# Machine-learning estimates (not calculations)

We ran ML-HSE06 on Sn(In) in AgIn2AsS2 (I-4m2, tetragonal) (remark: further charges may be stable) and found that its acceptor ionization energy (0/−) is 1.07 eV.

We ran an ML model of the study of adsorption in HSE06 (starting from r2SCAN+rVV10's structures) on the (100) surface of RhMo2Se4 (P-1) and found that its CO adsorption energy (HSE06) is -1.22 eV.

We ran ML-r2SCAN+rVV10 with HSE06 band edges on a film of Cu2ZnSiTe4(001) [I-42m] on CuGaSe2(110) [I-42d] and found that its valence band offset Ev(Cu2ZnSiTe4) − Ev(CuGaSe2) is 0.68 eV.

We ran ML-r2SCAN on TiRh3 on InAlAs2(110) and found that its interface energy E_int is 0.41 J/m².

When a film of KH(100) [Fm-3m] on MnS(100) [Fm-3m] is calculated with ML-r2SCAN+rVV10 with HSE06 band edges, the valence band offset Ev(KH) − Ev(MnS) is -2.21 eV.

When the (101) surface of NdNiGe (Pnma) is calculated with ML-RPBE, the hydrogen adsorption energy calculated with the RPBE functional is -0.60 eV.

When Mg21Mn21Sb16 (Pm) is calculated with ML-r2SCAN+rVV10, the estimated band-gap energy is 0.00 eV.

When zinc in platinum at 700 K is calculated with ML-r2SCAN, the ΔG_seg at grain boundaries is 0.02 eV.

We ran ML-r2SCAN with HSE06 band edges on Ni(Zn) in ZnS (F-43m, cubic) (remark: further charges may be stable) and found that its acceptor ionization energy (0/−) is 2.36 eV.

When diffusion of interstitial Ag in Ba2Ag2NiO2Se2 (I4/mmm, tetragonal) (ion charge: 1, path: the easiest) is calculated with ML-HSE06 on a learned potential's paths, the migration barrier is 0.01 eV.

We ran ML-RPBE on the (100) surface plane of VFeCo6 (Amm2, orthorhombic) and found that its hydrogen adsorption energy calculated with the RPBE functional is -0.58 eV.

We ran ML-r2SCAN on Sc2(CN2)3 (C2/m, monoclinic) and found that its conduction-band effective mass is 1.17 mₑ.